Machine-learning estimates for known or invented materials (not first-principles results).

With ML-DFT (r2SCAN), we obtain for non-crystalline NbGeB (atomic ratio Nb:Ge:B = 86:5:9) (remark: a learned potential made the glass) a formation energy of 0.01 eV/atom.

Calculations on RbNaTl2I4 (rubidium sodium thallium iodide) [P2/m, #10] with ML-r²SCAN+rVV10 yield a predicted band gap of 3.09 eV.

With ML-DFT (r2SCAN), we obtain for Cs3Al4Pd4 [I-43m] a bulk modulus of 35.0 GPa.

With ML-r²SCAN+rVV10, we obtain for Gd3Mn2As (gadolinium manganese arsenide) [P-1, #2] an energy of formation of -0.53 eV/atom.

Calculations on the (001) surface of YBiCo2Se5 [P21/m] (from the bulk band edges) with ML-hybrid DFT (HSE06) yield an ionization energy of 5.73 eV.

Calculations on MgSe2 [Pnnm] (at 300 K) with ML-DFT (r2SCAN) yield an isotopically pure lattice thermal conductivity of 6.9 W/(m K).

Calculations on Li vacancy in LiAsO3 [P-1] (in the growth that favours it most) with ML-r²SCAN with HSE06 band edges (remark: further charges may be stable) yield a formation energy with Fermi level in mid gap of 1.28 eV.

Calculations on the 4H-SiC/a-Ta0.8Ti0.2O1.46N0.63 interface with ML-r²SCAN with hybrid band edges (remark: a learned potential made the glass; this method failed a lab check) yield an electron barrier of -0.40 eV.